Rough figures, taken from calculations and perturbed at random

formula; case; theory; pair binding energy for a Fermi level at mid-gap [eV]
monoclinic HfO2; nearest-neighbour pair of the La-on-Hf substitution and a vacancy on the O sublattice; approximate HSE06; 1.31